Approximate values from a learned model for possibly hypothetical materials.

1. MgSc4Ga2 [P-1, #2]: ML-r2SCAN reflectance at a wavelength of 633 nm 54.3 %
2. half-Heusler yttrium platinum antimonide, Ti atom occupying a Sb lattice site: ML-HSE06 (remark: further charges may be stable) (0/1-) charge transition level below the CBM 0.62 eV
3. La4Nb5RhO24 [P1, #1]: ML-HSE06 net magnetization 0.003 μB per atom
4. scandium trialuminide [Pm-3m, #221]: ML-r2SCAN v_m 5.61 km s⁻¹
5. Ag3SF7 [Cm, #8]: ML-r2SCAN predicted dE_g^dir/d ln V 0.33 eV
6. YB2Si [Pnma, #62]: ML-r2SCAN interband ε_2 averaged over 800–2500 nm 27.4
7. BeGe3Sb6Pt2Au9 [I4/mmm, #139]: ML-r2SCAN hyperbolic window width 0.000 eV
8. Sr3BP3 [P4/mmm, #123]: ML-r2SCAN predicted E_gap with SO coupling 0.57 eV
9. TaMoTe3I [Pmmn]: ML-r²SCAN and r²SCAN+rVV10 α_el 32.1 Å³ per formula unit
10. I4/mcm V5Si3 (100) deposited on I-42m Ag2BaGeS4 (001): ML-r²SCAN+rVV10 with HSE06 band edges (remark: this method failed a lab check) Schottky barrier height for holes 0.85 eV
11. Sr5Pd2La [I4/mcm, #140]: ML-r2SCAN daylight transmission at 10 nm thickness 44.1 %
12. Ba5CoBr5 [C2/m, #12]: ML-r²SCAN+rVV10 net magnetization 0.001 μB per atom